Estimated by a model fitted to DFT

surrogate r2SCAN+rVV10 gives Fm-3m NaF(100) on P-4m2 InGaP2(112) [zincblende (110)] an ideal work of separation of 0.3 J/m2.
surrogate r2SCAN+rVV10 predicts that a LaSb (100)/ZrPtGe (001) junction has an ideal work of separation of 1.8 J/m2.
surrogate r2SCAN+rVV10 gives a BaNbO3 (100)/Zr3Te (110) junction an ideal work of separation of 3 J/m2.
surrogate r2SCAN+rVV10 predicts that a Zr2Si (001)/TaB (010) junction has an ideal work of separation of 5.3 J/m2.
surrogate r2SCAN+rVV10 predicts that P-3m1 Co2AlSi2(0001) on Im-3m Fe(100) has an ideal work of separation of 3.8 J/m2.
surrogate r2SCAN+rVV10 gives a MoC (10-10)/NbC (100) junction an ideal work of separation of 2.9 J/m2.
surrogate r2SCAN+rVV10 predicts that the Ca (001)/B-terminated AlB2 (0001) interface (remark: this method has passed no lab check, and failed one on pairs that react) has an ideal work of separation of 2.8 J/m2.
surrogate r2SCAN+rVV10 predicts that the Rh (001)/O-terminated PtCoO2 (01−11) interface (remark: this method has passed no lab check, and failed one on pairs that react) has an ideal work of separation of 2.8 J/m2.
surrogate r2SCAN+rVV10 predicts that a RbSmO2 (10-11)/Si (111) junction has an ideal work of separation of 1 J/m2.
surrogate r2SCAN+rVV10 predicts that a LiCl (100)/TlBr (110) junction has an ideal work of separation of 0.3 J/m2.
surrogate r2SCAN+rVV10 predicts that a Rh (100)/SrAg5 (10-10) junction has an ideal work of separation of 2.8 J/m2.
surrogate r2SCAN+rVV10 gives a ScPt3 (100)/CdSnP2 (100) junction (remark: this method failed a lab check: work of separation) an ideal work of separation of 2.9 J/m2.
surrogate r2SCAN+rVV10 predicts that I41/amd HfSiO4(101) on F-43m YNiSb(110) has an ideal work of separation of 1.6 J/m2.
surrogate r2SCAN+rVV10 predicts that Im-3m K(110) on I4/mmm Ba2ZrO4(110) (remark: this method failed a lab check: work of separation) has an ideal work of separation of 0.3 J/m2.
surrogate r2SCAN+rVV10 predicts that a ZrAl3 (001)/V (110) junction has an ideal work of separation of 4 J/m2.
surrogate r2SCAN+rVV10 predicts that Pm-3m PrB6(111) on P-6m2 TaN(10-11) has an ideal work of separation of 3.1 J/m2.
surrogate r2SCAN+rVV10 predicts that a MnSb (10-11)/trigonal La2O3 (0001) junction (remark: this method failed a lab check: work of separation) has an ideal work of separation of 1.2 J/m2.
surrogate r2SCAN+rVV10 predicts that Fd-3m LiZn(110) on I-42d CuAlTe2(103) (remark: this method failed a lab check: work of separation) has an ideal work of separation of 1.3 J/m2.
surrogate r2SCAN+rVV10 predicts that the Mo (110)/Ni2B (101) interface (remark: this method has passed no lab check, and failed one on pairs that react) has an ideal work of separation of 5 J/m2.
surrogate r2SCAN+rVV10 predicts that I4/mcm Nb5Si3(101) on P6/mmm BaAg5(0001) has an ideal work of separation of 2.3 J/m2.
surrogate r2SCAN+rVV10 predicts that P63/mmc Ta2AlC(0001) on F-43m ZnSe(110) (remark: this method failed a lab check: work of separation) has an ideal work of separation of 2.4 J/m2.
surrogate r2SCAN+rVV10 predicts that a Co2MnAl (100)/FeF2 (001) junction (remark: this method failed a lab check: work of separation) has an ideal work of separation of 2.1 J/m2.
surrogate r2SCAN+rVV10 predicts that a ZrTe (10-10)/Re (10-10) junction has an ideal work of separation of 2 J/m2.
surrogate r2SCAN+rVV10 predicts that Pm-3m YbHg(110) on P63mc GaN(11-20) (remark: this method failed a lab check: work of separation) has an ideal work of separation of 1.6 J/m2.